Predictions of a model fitted to DFT for real and hypothetical materials (not first-principles results):

ML-DFT (r2SCAN) run on SrGaB3O7 (Cmme) finished: frequency of the most intense IR-active phonon = 1003 1/cm